ML estimates for materials that may not exist (not first-principles results).

[ML-r²SCAN] monoclinic Sn2TeSe6 in C2/m: isotope-pure κph at T = 300 K, averaged over directions (BTE, r2SCAN) = 3.3 W/m·K
[ML-r²SCAN] cubic Pt2Fe2O7 in Fd-3m, temperature: 300: isotope-pure κph at T = 300 K, averaged over directions (BTE, r2SCAN) = 6.7 W/m·K
[ML-r2SCAN+rVV10] MgBeGe2As4 in I-4, at 300 K: isotope-pure lattice thermal conductivity (LTC) = 23.0 W/m·K
[ML-r2SCAN+U] KRb2Cu3P6H6O18 in P212121, at 300 K: isotope-pure lattice thermal conductivity (LTC) = 0.60 W/m·K
[ML-r2SCAN+D4] Mn3Hg3As6Cl8 in Immm, temperature: 300: isotope-pure κph at T = 300 K, averaged over directions (BTE, r2SCAN) = 0.86 W/m·K
[ML-r2SCAN+rVV10] tetragonal Ga2ZnGeP4 in I-42m, temperature: 300: isotope-pure κph at T = 300 K, averaged over directions (BTE, r2SCAN) = 62 W/m·K
[ML-r²SCAN] monoclinic AlRb3O3 in C2/m, 300 K: isotope-pure lattice thermal conductivity (LTC) = 1.06 W/m·K
[ML-r2SCAN+rVV10] orthorhombic AgLiTe4 in P212121, 300 K: isotope-pure lattice thermal conductivity (LTC) = 0.54 W/m·K
[ML-r²SCAN] orthorhombic CuLiSe in Pnma, 300 K: isotope-pure lattice thermal conductivity (LTC) = 1.06 W/m·K
[ML-r²SCAN] monoclinic Ir4Sr7O15 in P21, 300 K: isotope-pure lattice thermal conductivity (LTC) = 1.63 W/m·K
[ML-r²SCAN] rhombohedral CaGa2O7B2 in R-3c, 300 K: isotope-pure lattice thermal conductivity (LTC) = 3.3 W/m·K
[ML-r²SCAN] orthorhombic IrTaMg2CaO8 in Cmc21, temperature: 300: isotope-pure κph at T = 300 K, averaged over directions (BTE, r2SCAN) = 3.4 W/m·K
[ML-r²SCAN] trigonal TiBiSbO6 in P-31c, 300 K: isotope-pure lattice thermal conductivity (LTC) = 2.78 W/m·K
[ML-r²SCAN] Tm5B3As2O15 in P3: isotope-pure κph at T = 300 K, averaged over directions (BTE, r2SCAN) = 2.23 W/m·K
[ML-r²SCAN] monoclinic Zn2K2O3 in P21/c: isotope-pure κph at T = 300 K, averaged over directions (BTE, r2SCAN) = 1.76 W/m·K
[ML-r²SCAN] monoclinic PbSrSiO5 in C2/c, 300 K: isotope-pure lattice thermal conductivity (LTC) = 2.07 W/m·K